Estimates, from a fitted model

For each compound: ML-estimated band gap E_g [electron volts]; ML-estimated Young's modulus E [GPa]; ML-estimated Debye θ [kelvin]; ML-estimated highest phonon frequency [cm^-1]
La2Co0.94Cu0.06IrO6 (P21/c) | 0.32 120 327 630
HgBr1.9Cl0.1 | 3.32 16.4 101 260
Al0.3Ga0.7As0.11P0.89 | 2.25 129 439 440
VBiS2O8 | 2.27 74 338 1200
Ta0.2Nb0.8O2F | 3.31 104 347 960
RbPr2LiSe4 | 2.56 55 218 230
RbBiTe2 | 0.58 38.9 157 130
In5O6 | 1.57 118 345 570
Na2KBiF6 | 4.77 45.6 284 450
ZnS0.6Te0.4 | 2.64 77 277 320
In0.93Ga0.07P | 1.45 86 309 340
In8S0.34Te14.66 | 0.96 31.4 156 230
Ca0.95Zn2Ni0.05Sb2 | 0.28 50.1 232 200
Ba3Ho2(NbS4)4 | 1.64 65 259 440
In2GaAg3S6 | 2.13 48.1 222 360
Cd2Si0.2Ge0.8O4 (No. 62) | 3.34 94 332 880